Machine-learning estimates, not calculations

## β-Si3N4 in P63/m, Ge_Si-Sc_Si pair
estimated HSE06 results
remark: shallow levels aren't counted
transition level above valence band (0/-1): 0.58 eV